| Crystal | Space group | System | Theory | Remark | Result |
|---|---|---|---|---|---|
| TcCdO4Cl | C2/m | - | ML-r2SCAN | - | valence-band hole effective mass 5.1 m_e |
| Ga2ZnCaGe(114) slab | I-4m2 | - | ML-r²SCAN+rVV10 | - | surface energy 0.79 J m-2 |
| Mg3Al2I12 | P-3 | (0001) surface | ML-r2SCAN | - | surface energy 0.03 J m-2 |
| F5In3 | I4/mcm | - | ML-r2SCAN | - | bulk modulus 44.2 GPa |
| WSnF6 | C2/c | - | ML-r²SCAN+U | - | shear modulus 12.3 GPa |
| V2CH(11-23) slab | R-3m | - | ML-r2SCAN | - | surface energy 2.05 J m-2 |
| film of cubic copper tantalum selenide (110) on tetragonal hafnium oxide (100) | - | - | ML-r²SCAN+rVV10 with HSE06 band edges | - | VBO (Cu3TaSe4 − HfO2) 2.64 eV |
| Bi2Ga2InAlO9 | P2 | - | ML-r²SCAN0 | - | estimated bandgap energy 5.19 eV |
| PtHfSi2 | Cmcm | - | ML-r2SCAN | - | bulk modulus 174 GPa |
| Ge2V3O5 | Pm-3m | (211) surface | ML-r2SCAN | - | work function φ 4.05 eV |
| Ga3AgAs2Se2 | P-4m2 | strontium incorporated on the silver sublattice (Sr_Ag), in the growth that favours it most | ML-r²SCAN with HSE06 band edges | further charges may be stable | energy of defect formation with the Fermi level at the gap centre 1.48 eV |
| ZnCdCa2S4 | I-42m | neutral vacancy on the sulfur sublattice (V_S), S-rich | ML-r2SCAN | - | ΔE_f 3.39 eV |